ML-r2SCAN+rVV10 gives HgBe4Te5 in I-4m2 a mean lattice thermal conductivity with one isotope of each element at 300 K by the Boltzmann equation in r2SCAN of 6 W/(m K). ML-r²SCAN gives the interface between crystalline Pd and a-Al2O3, with 7 O/nm² at the interface (remark: a learned potential made the glass; this method failed a lab check) an effective work function of 6.5 eV. ML-r2SCAN+rVV10 predicts that Ra2RuH6 in Fm-3m has a bulk modulus of 42 GPa. an ML model of a learned potential predicts that amorphous germanium-silicon-tellurium-selenium (27 at.% Ge, 11 at.% Si, 19 at.% Te and 43 at.% Se) has a density of 4.3 g/cm³. ML-r²SCAN gives copper containing dissolved chromium at 750 kelvin a free energy of segregation to grain boundaries of -0.3 eV. ML-r²SCAN predicts that Sr(OH)F in Pmn21, no. 31 has a mean electron effective mass of 0.5 m_e. ML-HSE gives Ba6Y2W3O18(0001) in R-3m, no. 166 (from the bulk band edges) an ionization energy of 5.7 eV. ML-r²SCAN predicts that YPd2Si in Pnma, no. 62 has a formation energy of -1.0 eV/atom. ML-r2SCAN with HSE06 band edges predicts that an AuAl2/Si(100) Schottky junction, with interfacial Hf (remark: this method failed a lab check) has an electron barrier of 0.5 eV. an ML model of a dielectric-dependent hybrid + spin-orbit coupling gives NaSbO3/CaTiO3 on a (001) K0.5Ag0.5TaO3 substrate (remark: this method failed a lab check) an electron barrier from the first layer into the second of 1.5 eV. ML-r2SCAN+D4 predicts that TiSeS(101) in Imma, no. 74 has a surface energy of 0.4 J/m2. ML-HSE predicts that TaW6O2N10 in C2/m, no. 12 has a predicted band gap of 0.0 eV. ML-r²SCAN predicts that SiB4O8 in Cc has a formation energy of -2.6 eV/atom. ML-HSE predicts that H2NaTlO3 in Pc, no. 7 has a predicted band gap of 2.4 eV. ML-r2SCAN+rVV10 with HSE06 band edges gives orthorhombic CsO(011) grown on orthorhombic Ag2SiO3(001) a valence offset (film less substrate) of 0.8 eV. ML-r²SCAN gives the (111) surface of BeSiB2 in P42/mmc a work function of 4.3 eV. ML-HSE predicts that LaNbO4 in Pbca, no. 61 has an electronic permittivity of 4.3. ML-r2SCAN+rVV10 predicts that a 1T-TaSe2 contact to 1L-α-In2Se3 (octahedral In down) has a unrelaxed work of separation of 0.3 J/m². ML-r2SCAN+rVV10 with HSE06 band edges gives monolayer WS2 on RhTe2 (remark: this method failed a lab check) an electron barrier of 1.1 eV. ML-r2SCAN+rVV10 with HSE06 band edges gives cubic TmAu(110) deposited on cubic CaO(100) (remark: this method failed a lab check; 4f levels left out) an electron barrier of 0.9 eV. ML-r²SCAN gives a dilute Ba solute in Cr in Im-3m a heat of solution from its element of 6.5 eV. ML-r2SCAN+rVV10 predicts that amorphous aluminum-mercury-arsenic (38 at.% Al, 32 at.% Hg and 30 at.% As, 2.060 g/cc) (remark: a learned potential made the glass) has a Young's modulus of 53 GPa. ML-r²SCAN gives Ga2BiP in I-42d, no. 122 an electronic permittivity of 16. ML-HSE06 + spin-orbit coupling predicts that In0.3125Al0.5Ga0.1875As/Hg0.125Cd0.875S0.4375Se0.5625 on a (001) InP substrate (remark: this method failed a lab check) has a hole barrier from the first layer into the second of 0.7 eV.